At the ML-r2SCAN+rVV10 level, the monolayer HfS2/Cd (10-10) interface shows a rigid work of separation of 0.4 J m⁻².
According to ML-r2SCAN+rVV10 with HSE06 band edges, F at the S position in hexagonal MoSeS (P63mc, No. 186) (remark: further charges may be stable) has a (0/-1) level relative to the valence band maximum of 1.3 eV.
At the ML-r2SCAN+U level, the (110) surface plane of triclinic InMn2Na5F12 (P-1, No. 2) shows a surface energy of 0.5 J m⁻².
According to ML-r2SCAN, a pair of Zn_Pd and Pd_Zn antisite defects in orthorhombic ZnPdY (Pnma, No. 62) (charge: 0) has an energy cost of swapping two nearby atoms of 0.7 eV.
According to ML-r2SCAN with HSE06's shift, a-As17Ga6Ge19Te58 (remark: a learned potential made the glass; this method failed a lab check) has an estimated Tauc gap of 0.7 eV.
According to ML-r2SCAN+rVV10, cubic C11H16O8 (Pm-3n, No. 223) has an effective mass (holes) of 9 m₀.
At the ML-r2SCAN level, a-Al7Ge36S10Se47 (remark: a learned potential made the glass) shows a static dielectric constant of 15.
At the ML-r2SCAN level, Y4S3 (R-3m) shows an intrinsic resistivity at 300 K of 59 μΩ cm.
At the ML-r2SCAN level, the (100) surface plane of monoclinic NiCuTe (C2/m, No. 12) shows a r2SCAN-calculated sulfur adsorption energy ΔE_S of 0.4 eV.
At the ML-r2SCAN+U level, tetragonal MnSi2O6 (P42/mnm, No. 136) (remark: without LO-TO splitting) shows a highest phonon wavenumber at q = 0 (without LO–TO splitting) of 921 1/cm.
At the ML-r2SCAN with HSE06 band edges level, the H interstitial in rhombohedral LiAsF6 (R-3, No. 148) (remark: further charges may be stable) shows a (0/-1) level relative to the valence band maximum of 6.1 eV.
According to ML-r2SCAN+rVV10, the (11-20) surface plane of hexagonal LiNa3S4 (P-6m2, No. 187) has a surface energy of 0.5 J m⁻².
At the ML-r2SCAN with hybrid band edges level, a-P2O5 on top of Ge (remark: a learned potential made the glass; this method failed a lab check) shows a conduction band discontinuity ΔEc (positive if higher in P2O5) of 4.5 eV.
At the ML-r2SCAN+rVV10 level, a-Zr0.41Si0.24La0.19Y0.16O1.825 (remark: a learned potential made the glass) shows a volumetric mass density of 5.0 g cm⁻³.
According to ML-r2SCAN with hybrid band edges, a-La0.9Ca0.1O1.45 on top of GaAs (remark: a learned potential made the glass; this method failed a lab check) has a conduction band discontinuity ΔEc (positive if higher in La0.9Ca0.1O1.45) of 1.9 eV.
According to ML-r2SCAN, cubic RhBiTe (P213, No. 198) (remark: without LO-TO splitting) has a highest phonon wavenumber at q = 0 (without LO–TO splitting) of 189 1/cm.
According to ML-r2SCAN, triclinic Zn2Sc4Sr4P2O9 (P-1, No. 2) has a r2SCAN high-frequency relative permittivity of 5.3.
According to ML-HSE06 with spin–orbit coupling, Zn0.4375Mg0.5625S0.875Se0.125/In0.875Al0.125P on Si0.375Ge0.625(001) (remark: this method failed a lab check) has a valence band discontinuity ΔEv (positive if higher in Zn0.4375Mg0.5625S0.875Se0.125) of -1.5 eV.
According to ML-HSE06, KLi2PS4 (P-421c) has an estimated energy gap of 3.5 eV.
According to ML-HSE06 with spin–orbit coupling, the junction between In0.625Al0.375As0.6875Sb0.3125 and InAlP (87.5% In) (substrate: InP(001)) (remark: this method failed a lab check) has a valence band discontinuity ΔEv (positive if higher in In0.625Al0.375As0.6875Sb0.3125) of 0.8 eV.
According to ML-r2SCAN, tetragonal TaIn2Mg3N6 (P4mm, No. 99) has an estimated energy gap of 0.0 eV.
According to ML-r2SCAN+rVV10, C10H6LaN4O4 (I41/amd) (remark: without LO-TO splitting) has a highest phonon wavenumber at q = 0 (without LO–TO splitting) of 3411 1/cm.
At the ML model of a dielectric-dependent hybrid with spin–orbit coupling level, the junction between β-Al0.75In0.25GaO3 and β-(Al0.75In0.25)2O3 (substrate: β-Ga2O3(001)) (remark: this method failed a lab check) shows a valence band discontinuity ΔEv (positive if higher in β-Al0.75In0.25GaO3) of 0.2 eV.
At the ML-r2SCAN level, the (10-10) surface plane of hexagonal BaSe (P63/mmc, No. 194) shows a r2SCAN-calculated hydrogen adsorption energy ΔE_H of 1.0 eV.